Estimated by a model fitted to DFT

- 4H-SiC, complex formed by a vanadium atom occupying a C lattice site and a P atom occupying a Si lattice site: ML-predicted HSE06 hybrid DFT (remark: shallow levels aren't counted) double donor level (+/2+) below E_c 1.93 eV
- w-AlN, H–Ti defect pair (H_i–Ti_Al): ML-HSE06 hybrid DFT (remark: shallow levels aren't counted) transition level (0/2+) below E_c 3.3 eV
- ZrSiO4 [I41/amd, no. 141], vacancy–Ag defect pair (VSi–AgZr): ML-estimated HSE06 hybrid DFT (remark: shallow levels aren't counted) double acceptor level (2-/-) below E_c 4.44 eV
- wurtzite GaN [P63mc], Ag on Ga's site next to a vacancy of Ga: ML-predicted HSE06 hybrid DFT (remark: shallow levels aren't counted) donor ionization energy (0/+) 2.31 eV
- 2H-MoS2 [P63/mmc], Be on Mo's site next to O on S's site: estimated HSE06 hybrid DFT (remark: shallow levels aren't counted) double acceptor level (2-/-) below E_c 0.83 eV
- HfO2 [Pca21], W on Hf's site next to a vacancy of O: estimated HSE06 hybrid DFT (remark: shallow levels aren't counted) transition level (4-/3-) below E_c 0.86 eV
- hexagonal La2O3 [P-3m1, no. 164], Sn–O defect pair (SnLa–OLa): ML-predicted HSE06 hybrid DFT (remark: shallow levels aren't counted) transition level (0/2+) below E_c 2.76 eV
- monoclinic Ga2O3, vacancy–W defect pair (VO–WGa): ML-estimated HSE06 hybrid DFT (remark: shallow levels aren't counted) donor ionization energy (0/+) 0.81 eV
- monoclinic ZrO2 [P21/c], La on Zr's site next to Re on Zr's site: ML-predicted HSE06 hybrid DFT (remark: shallow levels aren't counted) triple donor level (2+/3+) below E_c 4.98 eV
- alpha-quartz GeO2, Co–Cd defect pair (Co_i–Cd_Ge): surrogate HSE06 hybrid DFT (remark: shallow levels aren't counted) double donor level (+/2+) below E_c 5.11 eV
- β-Si3N4, Mn–Al defect pair (MnSi–AlSi): ML-estimated HSE06 hybrid DFT (remark: shallow levels aren't counted) donor ionization energy (0/+) 5.67 eV
- C [Fd-3m, no. 227], Sc–As defect pair (ScC–AsC): ML-predicted HSE06 hybrid DFT (remark: shallow levels aren't counted) donor ionization energy (0/+) 3.61 eV
- cubic BAs [F-43m, no. 216], Be–Nb defect pair (Be_i–Nb_B): surrogate HSE06 hybrid DFT (remark: shallow levels aren't counted) donor ionization energy (0/+) 0.77 eV
- low quartz (SiO2), Mg–Ag defect pair (MgSi–AgSi): surrogate HSE06 hybrid DFT (remark: shallow levels aren't counted) transition level (5-/4-) below E_c 2.36 eV
- InGaZnO4 [P2/m, no. 10], Y–Cd defect pair (YIn–CdIn), atomically ordered alloy: surrogate HSE06 hybrid DFT (remark: shallow levels aren't counted) acceptor level (-/0) below E_c 2.36 eV
- sinoite (Si2N2O), Se–Ag defect pair (SeO–AgSi): ML-predicted HSE06 hybrid DFT (remark: shallow levels aren't counted) donor ionization energy (0/+) 5.05 eV